Learned estimates of DFT results for materials that may not exist (not calculations):

Calculations on the (211) surface of FeAl in Pm-3m with ML-DFT-r2SCAN yield a N adsorption energy (r2SCAN) of -0.95 eV.
With ML-DFT-HSE06, we obtain for Ta3Li4TeO12 in P1, no. 1 an ε_∞ of 4.59.
Calculations on PuUNa2Te4 in P2/m, no. 10 with ML-DFT-HSE06 yield an estimated bandgap of 0.60 eV.
Calculations on FeRb3Te3 in P2_1/c, no. 14 with ML-DFT-HSE06 yield an estimated bandgap of 1.84 eV.
With ML-DFT-r2SCAN, we obtain for Al4Ga2Ba in P2, no. 3 a Drude plasma energy ħΩ_p of 4.17 eV.
With ML-DFT-r2SCAN, we obtain for PbIrNaH6 in Amm2, no. 38 a formation energy per atom of -0.19 eV atom⁻¹.
Calculations on GaGe3N5 in P-6, no. 174 with ML-DFT-r2SCAN yield a shear modulus μ of 72 GPa.
Calculations on Be2Ta5ScB10 in P2/m, no. 10 with ML-DFT-r2SCAN yield a shear modulus μ of 239 GPa.
With ML-r²SCAN with HSE06 band edges, we obtain for the point defect Sn_In in IrHfInO6 in P4_2nm, no. 102 (growth conditions most conducive to defect formation) (remark: further charges may be stable) a defect formation energy with E_F halfway between the VBM and CBM of -0.18 eV.
With ML-r²SCAN with HSE06 band edges, we obtain for PtBi2/β-Ga2O3(001) (remark: this method failed a lab check) an electron injection barrier of 0.83 eV.
With an ML model of the study of a defect (r²SCAN, against HSE06's band edges), we obtain for the point defect Te_P in cadmium diphosphide (CdP2) in P4_32_12, no. 96 (remark: further charges may be stable) an E_form (mid-gap Fermi level, growth conditions favoring the defect) of 1.29 eV.
Calculations on RhAgZn3CaF14 in P2_12_12, no. 18 with ML-DFT-r2SCAN yield an effective mass of electrons of 11.2 m0.
With ML-revTPSS, we obtain for CoYGe2 in Cmcm, no. 63 a formation energy per atom of -0.67 eV atom⁻¹.
Calculations on BeHf3B5 in Pm, no. 6 with ML-DFT-r2SCAN yield an electrical resistivity at 300 K of 9.8 micro-ohm cm.
Calculations on Zr8Nb8SiP15 in P-3m1 with ML-r²SCAN, quasi-harmonic to first order yield a r²SCAN orientation-averaged coefficient of linear thermal expansion at room temperature of 7.9 ppm/K.
Calculations on K2CaCr2O8·2H2O in C2/c, no. 15 with ML-DFT-r2SCAN yield a hole effective mass m_p* of 8.9 m0.